Estimates for ideal, clean interfaces

Compound; Method; Remark; Ideal work of separation (W_sep) [J m⁻²]
Fd-3m YPt2(111)/R-3m Bi(01-12); ML-r²SCAN+rVV10; -; 2.1
P63/mmc Nb4AlC3(0001)/R-3m KLaTe2(0001); ML-r²SCAN+rVV10; this method failed a lab check: work of separation; 0.3